# Predictions of a model fitted to DFT for materials that may not exist (not first-principles results)

ML-r2SCAN predicts that a-HfO$_2$ covered by largely disordered Ta$_3$Sn, with 2 interfacial O atoms per nm² (remark: a learned potential made the glass; this method failed a lab check) has an effective work function of the metal on the dielectric of 3.91 eV.